Surrogate-model predictions

When titanium(0001) grown on lead iodide (0001) [4H polytype] is calculated with ML-estimated r2SCAN+rVV10 (remark: this method failed a lab check: work of separation), the W_sep is 1.5 J/m². We ran ML-estimated r2SCAN+rVV10 on trichromium silicide (111) grown on tin(110) and found that its W_sep is 3 J/m². We ran ML-estimated r2SCAN+rVV10 on Fddd Sc2S3(001) on Fm-3m Ar(110) and found that its W_sep is 0.2 J/m². We ran ML-estimated r2SCAN+rVV10 on strontium(111) on a N-terminated tantalum nitride (0001) (tungsten carbide structure) substrate (remark: this method has passed no lab check, and failed one on pairs that react) and found that its W_sep is 3.6 J/m². We ran ML-estimated r2SCAN+rVV10 on Bi2GeTe4(0001) grown on molybdenum diselenide (0001) and found that its W_sep is 0.3 J/m². We ran ML-estimated r2SCAN+rVV10 on TmMg(110) grown on thallium(0001) and found that its W_sep is 1.7 J/m². When ScPtSb(110) grown on Ca3PN(110) is calculated with ML-estimated r2SCAN+rVV10, the W_sep is 1.6 J/m². We ran ML-estimated r2SCAN+rVV10 on Pt2Si3(0001) grown on barium carbonate (100) (remark: this method failed a lab check: work of separation) and found that its W_sep is 0.7 J/m². We ran ML-estimated r2SCAN+rVV10 on molybdenum diphosphide (010) grown on indium(001) and found that its W_sep is 1.4 J/m². When cesium lead chloride (100) grown on Bi2GeO5(100) is calculated with ML-estimated r2SCAN+rVV10, the W_sep is 0.6 J/m². We ran ML-estimated r2SCAN+rVV10 on monoclinic molybdenum dioxide (100) grown on LuPd(110) and found that its W_sep is 2.7 J/m². When magnesium silicon arsenide (110) grown on manganese telluride (10-10) is calculated with ML-estimated r2SCAN+rVV10, the W_sep is 0.6 J/m². We ran ML-estimated r2SCAN+rVV10 on SrMg(100) grown on dimolybdenum nitride (001) and found that its W_sep is 2.7 J/m². When LaPt2(100) grown on Ru2Si(001) is calculated with ML-estimated r2SCAN+rVV10, the W_sep is 3.1 J/m². When Pm-3m SrTiO3(100) on I-4 Cu2ZnSnSe4(100) is calculated with ML-estimated r2SCAN+rVV10, the W_sep is 0.4 J/m². We ran ML-estimated r2SCAN+rVV10 on indium germanate (110) grown on sodium chloride (110) and found that its W_sep is 0.8 J/m². We ran ML-estimated r2SCAN+rVV10 on Cu6Sn5(100) grown on lithium(110) and found that its W_sep is 1.8 J/m². We ran ML-estimated r2SCAN+rVV10 on Pm-3m PrB6(111) on P63mc PbI2(0001) [4H polytype] (remark: this method failed a lab check: work of separation) and found that its W_sep is 0.3 J/m². We ran ML-estimated r2SCAN+rVV10 on Im-3m Nb(110) on Pbca ZnAs(010) (remark: this method failed a lab check: work of separation) and found that its W_sep is 2.5 J/m². When distrontium germanide (100) grown on gallium fluoride (01-12) is calculated with ML-estimated r2SCAN+rVV10, the W_sep is 1.1 J/m². When dicobalt silicide (001) grown on iron(II,III) oxide (100) is calculated with ML-estimated r2SCAN+rVV10, the W_sep is 2.5 J/m². When Fe(110) on Si3N4(10−10) (α-silicon nitride structure) is calculated with ML-estimated r2SCAN+rVV10 (remark: this method failed its lab check), the W_sep is 2.7 J/m². When P63/mmc ScTe(10-13) on P-6m2 MoP(0001) is calculated with ML-estimated r2SCAN+rVV10, the W_sep is 3 J/m². When barium antimonate (10-12) grown on indium phosphate (011) is calculated with ML-estimated r2SCAN+rVV10, the W_sep is 1.6 J/m².